The numbers that follow are not calculations or measurements: all are machine-learned estimates of what the specified method would give. Some random noise has been added.

For the relaxed separation work (lower of the values for leaving the impurity on the film or on the substrate) of the Au(111)/RuO2(110) junction incorporating 3/4 ML of manganese (remark: this method has passed no lab check, and failed one on pairs that react), ML-estimated r2SCAN+rVV10 yields about 2.25 J/m^2.
Based on ML-estimated HSE, the binding energy of the complex (> 0 is attractive) for neutral defects for a defect pair of a substitutional Re atom and a substitutional Cd atom in diamond cubic silicon (Fd-3m, #227) is estimated at about 0.0 eV.
In ML-estimated r²SCAN, the work of separation associated with the Sb(0001)/Ta2C(01-11) interface after the addition of nitrogen at 4.9 atoms per nm² (remark: not checked against measurements) is about 0.5 J/m^2.
For a Cl dopant on a C site paired with the Al interstitial (Cl_C–Al_i) in 4H-SiC (P63mc, no. 186), we find the ML-estimated HSE pairing energy for neutral defects (positive if bound) to be about -0.3 eV.
For reference, the ML-estimated r2SCAN+rVV10 work of separation (relaxed, with the impurity staying on whichever surface gives the lower energy) for the Cu(111)/TaSi2(0001) boundary decorated with a sheet density of 3.8e14 sulfur atoms per cm² (remark: this method has passed no lab check, and failed one on pairs that react) is 2.0 J/m^2.
We consider a substitutional zinc atom at the Si(111) face beneath a layer of Y5Ge3 (remark: an idealized interface), for which the ML-estimated r²SCAN solute segregation energy (energy with the dopant at its preferred interface site less that with it in the semiconductor) is about -2.2 eV.
ML-estimated HSE pair binding strength (energy by which the neutral pair lies below its separate neutral constituents) for the platinum adatom in the first coordination shell of a single tungsten adatom in single-layer MoSe2: 1.15 eV.
Within ML-estimated r²SCAN, the dopant segregation energy (best interface site relative to the semiconductor interior, negative if the interface is preferred) for a single gold interstitial located at the Si(100)/TaRh3 boundary (remark: an idealized interface) comes to -1.6 eV.
The binding energy (positive if they attract) (between neutral defects) that ML-estimated HSE assigns to a boron interstitial defect paired with a sodium interstitial defect in zinc-blende ZnS is about 2.02 eV.
System: the interface between Cu(001) and Ta3N5(110) containing 0.88 ML of aluminum (remark: this method failed its lab check); functional: ML-estimated r2SCAN+rVV10; relaxed work of separation: about 1.4 J/m^2.
Based on ML-estimated HSE, the binding energy Eb for neutral defects (positive = bound) for Mg_Si–Zr_Ge in zinc-blende SiGe (alloy in an ordered configuration) is estimated at 1.6 eV.
Question: For vanadium in an interstitial position complexed with Fe in an interstitial position in Ge, what is the pairing energy for neutral pair from neutral constituents (positive means attraction) in ML-estimated HSE? Answer: 1.9 eV.
Question: For a pair of adjacent defects in single-layer WSe2 comprising substitutional phosphorus on the Se site and silicon substituting for Se, what is the pair dissociation energy (energy needed to split the neutral pair into isolated neutral defects) in ML-estimated HSE? Answer: about 0.5 eV.
